Properties predicted by machine learning (not calculations):

ML-r2SCAN+rVV10 predicts that Cs2Li2Hf3TiPoTe9 (C2/m) has an estimated least direct gap with spin-orbit coupling of 0.3 eV. ML-r2SCAN+rVV10 predicts that triclinic K$_7$RbBa$_8$Pa$_8$S$_{32}$ (P$\bar{1}$) has an estimated least direct gap with spin-orbit coupling of 1.5 eV. ML-hybrid DFT (HSE06) predicts that orthorhombic Cs$_4$Mg$_2$SnSi (Amm2) has an estimated least direct gap with spin-orbit coupling of 0.6 eV. ML-hybrid DFT (HSE06) gives monoclinic CaSbS$_2$Br (C2/m) an estimated least direct gap with spin-orbit coupling of 2.5 eV. ML-DFT (r2SCAN) predicts that La3Ag3Sb4 (I-43d) has an estimated least direct gap with spin-orbit coupling of 0.7 eV. ML-DFT (r2SCAN) predicts that triclinic Na$_2$BaTa$_2$O$_7$ (P$\bar{1}$) has an estimated least direct gap with spin-orbit coupling of 3.3 eV. ML-DFT (r2SCAN) predicts that CsUO2(MoO3)Cl (P1) has an estimated least direct gap with spin-orbit coupling of 1.0 eV. ML-r2SCAN+rVV10 predicts that triclinic C$_9$H$_{13}$Cl$_2$N$_3$O$_4$CoSe (P$\bar{1}$) has an estimated least direct gap with spin-orbit coupling of 1.7 eV. ML-r2SCAN+rVV10 predicts that monoclinic Tl$_3$LiTe$_2$ (P2$_1$/c) has an estimated least direct gap with spin-orbit coupling of 0.9 eV. ML-hybrid DFT (HSE06) gives Rb3WO(SH)S3 (Pmn21) an estimated least direct gap with spin-orbit coupling of 3.3 eV. ML-hybrid DFT (HSE06) predicts that monoclinic Cu$_2$HgK$_2$S$_5$ (Cm) has an estimated least direct gap with spin-orbit coupling of 1.6 eV. ML-DFT (r2SCAN) predicts that monoclinic Na$_4$CoSbO$_6$ (C2) has an estimated least direct gap with spin-orbit coupling of 1.9 eV. ML-DFT (r2SCAN) predicts that orthorhombic Pb$_3$Si$_2$TiO$_9$ (Pnma) has an estimated least direct gap with spin-orbit coupling of 3.0 eV. ML-r2SCAN+rVV10 gives rhombohedral Na$_2$TeCl$_6$ (R$\bar{3}$) an estimated least direct gap with spin-orbit coupling of 3.0 eV. ML-hybrid DFT (HSE06) predicts that monoclinic CdCl$_2$·H$_2$O (C2/m) has an estimated least direct gap with spin-orbit coupling of 4.9 eV. ML-hybrid DFT (HSE06) gives orthorhombic Sn$_{12}$Te$_6$Se$_2$S$_3$O (Pmm2) an estimated least direct gap with spin-orbit coupling of 0.4 eV.